These calculated values have been blurred a little, so none is exact.

System: wide sample 4 of the Si/amorphous Ti0.50Si0.50 junction with Si replaced by Se at site 5 of the film (coordination shell of 6 Ti and 2 Si); functional: approximate r2SCAN (VASP, relaxed, force limit: 0.01); E_seg relative to the bulk: about -2.2 eV.
For the Se-for-Si substitution in layer 3 of a-Ti0.33(Si,Ge)0.67/Si0.5Ge0.5 interface sample 4 (site 2, NN: 1 Ge + 3 Si), approximate HSE06 (VASP, unrelaxed) gives the E_seg relative to the bulk as -0.44 eV.
For the S-doped a-Ti0.50Si0.50/Si contact (wide sample 4, dopant on Si site 6 in plane 1, coordination: 4 Ti + 3 Si), approximate r2SCAN (VASP, relaxed) gives the E_seg relative to the bulk as about -2.64 eV.
The approximate r2SCAN (VASP, unrelaxed, k points: 4) result for the E_seg relative to the bulk of Se substituting for Si in atomic layer 1 of the interface between amorphous Ti0.50Si0.50 and Si (site 3, coordinated by 6 Ti and 2 Si, sample 11) is -1.91 eV.
For reference, the approximate HSE06 + SOC E_seg relative to the bulk for B_Si at the a-Ni0.50Si0.50/Si contact (plane 3, site 1, 4 Si neighbours, sample 4) is -0.3 eV.
Question: For In_Si at the a-Ni0.50Si0.50/Si contact (plane 3, site 4, 4 Si neighbours, sample 3), what is the E_seg relative to the bulk in approximate r2SCAN (VASP, relaxed, spin orbit: False)? Answer: -0.5 eV.
The value we adopt for the approximate r2SCAN (VASP, unrelaxed, cells: 4, k points: 2) E_seg relative to the bulk of B_Si at the a-Ti0.50Si0.50/Si contact (plane 2, site 1, 4 Si neighbours, sample 14) is -0.6 eV.
When interstitial As in the amorphous film of an a-Ti0.62(Si,Ge)0.38/Si0.5Ge0.5 contact (site 1, 4 Ti, 2 Ge and 1 Si neighbors, sample 4) is treated with approximate HSE06 + SOC, the E_seg relative to the bulk is about -0.95 eV.
According to approximate r2SCAN (VASP, relaxed), the E_seg relative to the bulk for the S impurity occupying Si site 3 in the amorphous Ti0.50Si0.50 contact film on Si (sample 7, neighbouring atoms: 7 Ti and 1 Si) equals -2.3 eV.
Modelling wide sample 6 of the Si/amorphous Ti0.50Si0.50 junction with Si replaced by As at site 22 of the film (coordination shell of 5 Ti and 2 Si) with approximate HSE06 + SOC, one finds that the E_seg relative to the bulk is about -0.74 eV.
